Estimates for ideal, clean interfaces

| formula | theory | remark | interfacial work of separation [J/m²] |
|---|---|---|---|
| CsCl-type TbZn(100)/orthorhombic KO(110) junction | ML-predicted r2SCAN+rVV10 | this method failed a lab check: work of separation | 2.75 |
| Fd-3m MgRh2O4(110) on P-62m SrAs(10-10) | ML-predicted r2SCAN+rVV10 | - | 3.44 |
| Pm-3m ErMg(100) on P-3m1 BaMg2As2(0001) | ML-predicted r2SCAN+rVV10 | this method failed a lab check: work of separation | 1.53 |
| C2/c SnNb2O6(100) on Cmc21 Mg2PN3(100) | ML-predicted r2SCAN+rVV10 | - | 1.01 |
| cubic SrTl(110)/fcc Au(111) junction | ML-predicted r2SCAN+rVV10 | - | 2.06 |
| cubic TlBr(110)/monoclinic ZrSe₃(001) junction | ML-predicted r2SCAN+rVV10 | - | 0.35 |
| tetragonal MoO₂(100)/L12 VIr₃(100) junction | ML-predicted r2SCAN+rVV10 | - | 3.76 |
| Fm-3m ZrN(100) on I-42d CuInSe2(110) | ML-predicted r2SCAN+rVV10 | this method failed a lab check: work of separation | 1.26 |